Surrogate-model predictions

crystal & theory & remark & result \\
\hline
Pm3̄n trimolybdenum silicide (100) on an I4/mcm Mo₅Ge₃(100) substrate & ML-predicted r²SCAN+rVV10 & - & work of separation per unit area 3.5 J/m2 \\
Pm3̄m MgAg(111) on a R3̄m Ba₃Nb₂O₈(0001) substrate & ML-predicted r²SCAN+rVV10 & this method failed a lab check: work of separation & work of separation per unit area 0.39 J/m2 \\
Fm3̄m nickel disilicide (111) on a P6₃/mmc osmium(0001) substrate & ML-predicted r²SCAN+rVV10 & - & work of separation per unit area 3.95 J/m2 \\
Pm3̄n niobium-germanium(100) on a R3̄m sodium yttrium sulfide (101̄4) substrate & ML-predicted r²SCAN+rVV10 & this method failed a lab check: work of separation & work of separation per unit area 1.18 J/m2 \\
P3̄m1 thulium oxysulfide (0001) on a R3m potassium nitrate (112̄0) substrate & ML-predicted r²SCAN+rVV10 & - & work of separation per unit area 0.56 J/m2 \\
Fm3̄m gold(110) on a Fd3̄m LiZn(110) substrate & ML-predicted r²SCAN+rVV10 & - & work of separation per unit area 2.72 J/m2 \\
P6₃/mmc Zr₂InN(0001) on a P6/mmm niobium diboride (101̄1) substrate & ML-predicted r²SCAN+rVV10 & - & work of separation per unit area 4.42 J/m2 \\
lithium(110) on a tantalum monoboride (111) substrate & ML-predicted r²SCAN+rVV10 & this method has passed no lab check, and failed one on pairs that react & interface separation energy 2.28 J/m2 \\
Pm3̄m lanthanum tristannide (110) on a P6̄2m SrP(101̄0) substrate & ML-predicted r²SCAN+rVV10 & this method failed a lab check: work of separation & work of separation per unit area 1.35 J/m2 \\
Pm-3m CuAu3(110) on Fm-3m Ca(111) & ML-predicted r²SCAN+rVV10 & - & work of separation per unit area 2.85 J/m2 \\
ruthenium(0001) on a tungsten dioxide (100) substrate & ML-predicted r²SCAN+rVV10 & this method has passed no lab check, and failed one on pairs that react & interface separation energy 2.36 J/m2 \\
Imma BaAg₂(011) on a Fm3̄m argon(110) substrate & ML-predicted r²SCAN+rVV10 & this method failed a lab check: work of separation & work of separation per unit area 0.15 J/m2 \\